## rhombohedral B₂CaO₆Pt in #148, T = 300 K
ML-r²SCAN results
lattice thermal conductivity (k_L): 15 W/m-K

## rhombohedral Sc(HCO₂)₃ in #167, T = 300 K
ML-r2SCAN+U results
lattice thermal conductivity (k_L): 1.7 W/m-K

## tetragonal barium iron aluminum oxide Ba₂FeAlO₅ in #119, T = 300 K
ML-r²SCAN results
lattice thermal conductivity (k_L): 3.3 W/m-K

## CaYBiGaO6 in Pc, at 300 K
ML-r2SCAN+U results
lattice thermal conductivity (k_L): 2.6 W/m-K

## orthorhombic BaBi₄Ca₅Se₅Te₇ in #67, T = 300 K
ML-r²SCAN results
lattice thermal conductivity (k_L): 1.3 W/m-K

## tetragonal barium iridium oxide Ba₂IrO₄ in #139, T = 300 K
ML-r²SCAN results
lattice thermal conductivity (k_L): 5 W/m-K

## orthorhombic AgSScSrTe₂ in #63, T = 300 K
ML-r2SCAN+rVV10 results
lattice thermal conductivity (k_L): 1.6 W/m-K

## cubic TiFeIrAl intermetallic in #216, T = 300 K
ML-r²SCAN results
lattice thermal conductivity (k_L): 27 W/m-K

## rhombohedral chromium vanadium iridium oxide Cr₂VIrO₆ in #146, T = 300 K
ML-r2SCAN+U results
lattice thermal conductivity (k_L): 19 W/m-K

## tetragonal InO₆RhSi in #102, T = 300 K
ML-r2SCAN+U results
lattice thermal conductivity (k_L): 12 W/m-K

## trigonal Ba₃F₁₄Fe₂GaMg in #163, T = 300 K
ML-r2SCAN+U results
lattice thermal conductivity (k_L): 1.3 W/m-K

## orthorhombic AsBa₃N₃ in #22, T = 300 K
ML-r²SCAN results
lattice thermal conductivity (k_L): 0.9 W/m-K